Approximate values from a learned model for known or invented materials

Compound	Symmetry	System	Method	Remark	Result
Y2Ag3AuF12	P1	-	ML-r²SCAN+rVV10	-	enthalpy of formation -2.6 eV per atom
Ca15In6Fe3Ni2Pb9	C2	-	ML-r2SCAN	-	enthalpy of formation -0.4 eV per atom
a-Al-Zr-Ca-O-N (cation ratio Al:Zr:Ca = 61:30:9, N/(N+O) = 0.06)	-	-	ML-r²SCAN+rVV10	a learned potential made the glass	elastic modulus (E) 137 GPa
TiIrPt2	P4/mmm	-	ML-r2SCAN	-	G-modulus 150 GPa
face-centered cubic platinum	-	dilute solid solution of germanium	ML-r2SCAN	-	heat of solution with respect to the pure elemental solute -0.7 eV
Ag3Ge2Sb5Te7Se5	P-3m1	-	ML-HSE06	-	predicted energy band gap 0.3 eV
Hf3GeB	Cmcm	-	ML-r2SCAN	-	plasma energy 3.8 eV
ZrSiB8O16	C2/c	-	ML-r²SCAN, quasi-harmonic to first order	-	average linear CTE at 300 K (r2SCAN) 4 10⁻⁶/K
BiSbS4	P21/c	N on Sb's site	ML-r²SCAN with HSE06 band edges	further charges may be stable	acceptor ionization energy (0/-) 1.1 eV
BaZn2Se3	Cc	-	ML-r²SCAN+rVV10	-	electron band mass 0.26 m_e
Hf3Si2/GaAs(001) Schottky contact	-	-	ML-r2SCAN	-	γ_int 0.5 J/m2
amorphous Ni80Sc20 oxide	-	-	ML-r2SCAN	a learned potential made the glass	DC dielectric constant 14
Cu7Ag	Fm-3m	(111) slab	ML-RPBE	-	E_ads(H) from RPBE -0.1 eV
Sb2W2O11	R-3m	-	ML-r2SCAN	-	ε_∞ (r2SCAN) 3.8
Ir(001) on HfGeO4(001) (scheelite structure)	-	-	ML-r²SCAN+rVV10 with HSE06 band edges	-	Schottky barrier Φ_n 2.5 eV
potassium trivanadate	P21/m	-	ML-GW (G0W0 from r²SCAN)	-	predicted energy band gap 3.7 eV
amorphous Ge oxynitride with 40% N	-	-	ML-r2SCAN	a learned potential made the glass	formation energy E_f -1.4 eV per atom
La2PtIr3Si4	P-4m2	-	ML-r2SCAN	-	plasma energy 3.9 eV
YIrSn	Pnma	(101) slab	ML-r²SCAN+rVV10	-	γ_surf 1.3 J/m2
AgMg(110) on Sn-ended CaSnO3(010) (orthorhombic perovskite structure)	-	-	ML-r²SCAN+rVV10	this method failed a lab check	interface separation energy 1.9 J/m2
IrSn on Si(110)	-	-	ML-r²SCAN with HSE06 band edges	this method failed a lab check	Schottky barrier Φ_n 0.6 eV
Sn9Sb2As6Ir6Se21	Fm-3m	-	ML-r²SCAN+rVV10	without LO-TO splitting	top zone-centre optical mode 242 cm⁻¹
K2O(110) on a BAs(110) substrate	-	-	ML-r²SCAN+rVV10	this method failed a lab check	work of separation per unit area 0.8 J/m2
Nb2Co9Bi6Au2S12	Pmm2	neutral S vacancy defect (v_S), under sulfur-rich conditions	ML-r2SCAN	-	energy of formation 2.6 eV
junction between Ge and Zn0.3125Mg0.6875S0.8125Te0.1875, coherently strained to (001)-oriented Si0.3125Ge0.6875	-	-	ML-HSE06 with spin–orbit coupling	this method failed a lab check	hole barrier from Ge into Zn0.3125Mg0.6875S0.8125Te0.1875 1.9 eV
Hf3C2BrCl	P-4m2	-	ML-rev-vdW-DF2	-	predicted energy band gap 0.0 eV
Mn4Al13Si4	F-43m	-	ML-r2SCAN	-	enthalpy of formation -0.1 eV per atom
Ag2Th3S7	P63	neutral S vacancy defect (v_S), under sulfur-rich conditions	ML-r2SCAN	-	energy of formation 2.8 eV
Lu2HfZrO8	Pm	-	ML-r2SCAN	-	average lattice thermal conductivity κ_L at 300 K without isotope scattering (Boltzmann transport equation, r2SCAN) 8 W/m·K
AlW	Cmmm	(001) slab	ML-PBEsol	-	γ_surf 2.1 J/m2
Au4In3Sn5	P-43m	-	ML-r2SCAN	-	enthalpy of formation -0.2 eV per atom
CsBiCdCl6	P312	-	ML-HSE06	-	predicted energy band gap 4.9 eV